ML estimates

1. TiRe/β-Ga2O3 (100) metal-semiconductor junction: ML-r²SCAN interfacial energy per unit area (γ_int) -1.53 J/m^2
2. LaPd3Ge (Cmcm): ML-r²SCAN B0 118 GPa
3. orthorhombic ScGe2 (010) deposited on β-ThCl4 (101): ML-r2SCAN+rVV10 with HSE06 band edges (remark: this method failed a lab check) electron injection barrier 0.68 eV
4. Gd(NO3)3·6H2O (P-1): ML-r2SCAN+rVV10 (remark: without LO-TO splitting) top zone-centre optical mode 3775 cm-1
5. Ga3SnS6 (Imma): ML-r2SCAN+rVV10 bare plasma frequency ωpl 1.81 eV
6. film of orthorhombic Cd2GeAs4 (001) on rhombohedral RbSmS2 (10-14): ML-r2SCAN+rVV10 with HSE06 band edges (remark: 4f levels left out) barrier height for holes going from Cd2GeAs4 to RbSmS2 1.35 eV
7. amorphous S0.52Sb0.34Ge0.14: ML-r2SCAN with HSE06's shift (remark: a learned potential made the glass; this method failed a lab check) estimated Eg (Tauc) 1.17 eV
8. BaY2CoO5 (Imm2): ML-r2SCAN+U modulus of elasticity in shear 66 GPa
9. interface of BaSnxGe1−xO3 (x = 0.5) with LaScO3, pseudomorphic on Ba0.5Sr0.5TiO3(001): an ML model of a dielectric-dependent hybrid + SOC (remark: this method failed a lab check) barrier height for holes going from BaSn0.5Ge0.5O3 to LaScO3 -0.35 eV
10. Sr2CaH6(100) surface (Fm-3m): ML-r²SCAN ionisation energy 4.62 eV
11. Rb2K2HgBi2 (R-3m): ML-G0W0 with spin-orbit coupling estimated band gap Eg 1.21 eV
12. P6/mmm ThNi2(0001) on P-3m1 CaMg2Sb2(0001): ML-r2SCAN+rVV10 with HSE06 band edges (remark: this method failed a lab check) electron injection barrier 0.69 eV